Surrogate-model predictions

formula; functional; remark; result
Si-terminated W5Si3(110) covered by Rh(111); ML-r2SCAN+rVV10; this method has passed no lab check, and failed one on pairs that react; separation work 4.7 J m⁻²
CaZrO3(001) covered by Re(0001); ML-r2SCAN+rVV10; this method failed a lab check: a work of adhesion's change between two substrates; separation work 1.61 J m⁻²
hexagonal InN(0001)B covered by hexagonal Co(0001); ML-r2SCAN+rVV10; this method failed a lab check: work of separation; ideal work of separation (W_sep) 3.21 J m⁻²
I41/amd Mg2NF(101) on Fm-3m PbS(111); ML-r2SCAN+rVV10; -; ideal work of separation (W_sep) 0.46 J m⁻²
orthorhombic Ba2ZnBi2(010) covered by tetragonal Ba2OTe(001); ML-r2SCAN+rVV10; -; ideal work of separation (W_sep) 0.63 J m⁻²
tetragonal Cu2WS4(001) covered by tetragonal Pd4Se(001); ML-r2SCAN+rVV10; this method failed a lab check: work of separation; ideal work of separation (W_sep) 1.41 J m⁻²
TiAl3-type NbGa3(001) covered by cubic NiAl(110); ML-r2SCAN+rVV10; -; ideal work of separation (W_sep) 2.95 J m⁻²
Pm-3m BaMoO3(111) on P-4m2 AlInP2(100) [zincblende (110)]; ML-r2SCAN+rVV10; this method failed a lab check: work of separation; ideal work of separation (W_sep) 1.86 J m⁻²
B1 KF(100) covered by tetragonal Zr2Ni(211); ML-r2SCAN+rVV10; this method failed a lab check: work of separation; ideal work of separation (W_sep) 0.63 J m⁻²
Chevrel-phase Mo3Te4(10-11) covered by cubic NiAl(110); ML-r2SCAN+rVV10; -; ideal work of separation (W_sep) 1.07 J m⁻²
Ce(001) on Pt-ended PtCoO2(0001) (delafossite structure); ML-r2SCAN+rVV10; this method has passed no lab check, and failed one on pairs that react; separation work 5.7 J m⁻²
P63/mmc Os(0001) on Pnma Co2Si(001); ML-r2SCAN+rVV10; -; ideal work of separation (W_sep) 4.94 J m⁻²